Estimates, from a fitted model

Columns: ML-estimated formation energy [eV/atom]; ML-estimated volume per atom [Å³ per atom]
U$_{2}$O$_{3}$: -3.39, 14.75
U$_{2}$Li$_{2}$S$_{7}$ [P2$_{1}$/c]: -1.48, 21.1
Cs4PuAg9O17: -0.87, 17.37
Co$_{4}$Th$_{3}$Ge$_{2}$C$_{3}$: -0.56, 15.51
Ti$_{8}$Th$_{3}$O$_{22}$: -3.51, 12.17
AmBP$_{2}$: -0.85, 17.13
ThSe$_{3}$: -1.52, 26.8
Ir$_{2}$U$_{5}$: -0.37, 21.0